ML-r2SCAN+U gives V6O7F5 in I212121 a mh* of 5.8 m0. ML-r2SCAN+rVV10 gives K2YCdInBr2Cl6 in R3 a mh* of 2.04 m0. ML-DFT (r2SCAN) gives CsRbPdTeO5 in P21/m a mh* of 7.6 m0. ML-DFT (r2SCAN) predicts that barium bromate in C2/c has a mh* of 5.5 m0. ML-r2SCAN+rVV10 predicts that C28H26N4S4 in P-1 has a mh* of 6.9 m0. ML-r2SCAN+rVV10 gives the barium yttrium aluminum telluride Ba2YAlTe5 in I4mm a mh* of 0.59 m0. ML-r2SCAN+rVV10 predicts that the potassium lithium silver telluride K2LiAgTe2 in Ibam has a mh* of 0.89 m0. ML-r2SCAN+rVV10 gives NiH25C24N4ClO4 in R3 a mh* of 15.2 m0. ML-r2SCAN+rVV10 gives Cs2TeI5Br in C2/m a mh* of 1.08 m0. ML-DFT (r2SCAN) predicts that Gd9InFeRu3O24 in Amm2 has a mh* of 8.6 m0. ML-HSE06+SOC gives Cu2ErNaTeS3 in P-1 a mh* of 0.70 m0. ML-r2SCAN+rVV10 gives C18H13BrSe in P-1 a mh* of 6.4 m0. ML-DFT (r2SCAN) gives the francium sodium tin oxide FrNaSnO3 in C2/c a mh* of 3.7 m0. ML-r2SCAN, averaged at 300 K, over all directions predicts that the scandium indium gallium arsenide Sc2InGaAs4 in P21/c has an average hole effective mass of 0.41 m0. ML-r2SCAN+rVV10 predicts that K2Ce2Cu2As2S13 in P-1 has a mh* of 8.7 m0. ML-r2SCAN+rVV10 predicts that Li2HgGeSe4 in P-42m has a mh* of 0.84 m0. ML-HSE06+SOC gives the mercury tungsten nitride HgWN2 in P63mc a mh* of 0.319 m0. ML-DFT (r2SCAN) predicts that the strontium cobalt oxide Sr2Co3O8 in C2/m has a mh* of 3.9 m0. ML-DFT (r2SCAN) predicts that the yttrium rhenium oxide Y3ReO7 in Cmcm has a mh* of 3.6 m0. ML-DFT (r2SCAN) gives chromium(III) hydride in R-3c a mh* of 3.19 m0. ML-DFT (r2SCAN) predicts that the potassium rubidium yttrium fluoride K2RbYF6 in Fm-3m has a mh* of 5.9 m0. ML-r2SCAN+U gives the cobalt platinum gallium oxide CoPtGa2O6 in Ibca a mh* of 4.7 m0. ML-r2SCAN+rVV10 gives C28H36S2 in P-1 a mh* of 6.8 m0. ML-r2SCAN+rVV10, averaged at 300 K predicts that Bi4IrOsS2O8 in Pc has an average hole effective mass of 1.95 m0.